Machine-learning estimates, not calculations

| crystal | symmetry | case | theory | binding energy (positive if they attract) (Fermi level at the host's own trapped hole's level) [eV] |
|---|---|---|---|---|
| monoclinic HfO2 | P21/c | Mn on Hf's site next to interstitial K | estimated HSE | -0.01 |